- Zn in the Au matrix (T = 850 K): ML-DFT (r2SCAN) grain boundary segregation free energy -0.19 eV
- LiCa2YZr2Ti2O12 (No. 77), (111) surface plane, from the bulk band edges: ML-hybrid DFT (HSE06) ionization potential (IP) 7.18 eV
- a-Si0.9Sr0.1Ox: ML-DFT (r2SCAN) (remark: a learned potential made the glass) formation energy per atom -2.96 eV/atom
- In2Si2O5 (No. 225): ML-DFT (r2SCAN) (remark: without LO-TO splitting) highest Γ-point phonon frequency 1115 1/cm
- VPt9Zn2 (No. 123): ML-DFT (r2SCAN) predicted band-gap energy 0.00 eV
- HfO2 (No. 136), O_i migration, path: the easiest: ML-HSE06 on a learned potential's paths migration barrier Em 1.16 eV
- CuSbS2(001) with a Li(111) overlayer: ML-r²SCAN+rVV10 (remark: this method failed a lab check) W_sep 2.34 J m-2
- Se(10-10)/Sc2O3(110) heterojunction: ML-r²SCAN+rVV10 with HSE06 band edges valence band offset of the film with respect to the substrate 1.68 eV
- Pt(001) bonded to TaN-ended ε-Fe2N-type Ta2N(−12−11): ML-r²SCAN+rVV10 (remark: this method failed a lab check) W_sep 5.22 J m-2
- a-Nb0.93Y0.07Ox: ML-r²SCAN+rVV10 (remark: a learned potential made the glass) Young's modulus 67 GPa
- β-(Al0.375Ga0.625)2O3–β-Al0.75In0.25GaO3 heterointerface, strained to β-Al0.5Ga1.5O3 (001): an ML model of a dielectric-dependent hybrid + spin-orbit coupling (remark: this method failed a lab check) valence band offset of the first layer with respect to the second layer -0.05 eV
- La4Ir7As6 (No. 229): ML-DFT (r2SCAN) bulk resistivity at room temperature 143 μΩ-cm
- Tm11S14 (No. 8), (11-2) surface plane: an ML model of the study of adsorption in HSE06+D4 (starting from r²SCAN's structures) adsorption energy E_ads of CO calculated using HSE06 with the D4 dispersion correction -1.12 eV
- a-Ga0.65Zn0.19B0.16Ox: ML-r²SCAN+rVV10 (remark: a learned potential made the glass) material density 4.80 g/cm³
- amorphous titanium-selenium (20 at.% Ti and 80 at.% Se): ML-r²SCAN+rVV10 (remark: a learned potential made the glass) material density 4.28 g/cm³
- HoTaS4 (No. 13): ML-DFT (r2SCAN) bulk modulus K 75 GPa